Cs2CdMnBr6 in R-3m | ML-r2SCAN+U+rVV10 | estimated bandgap energy: 2.71 eV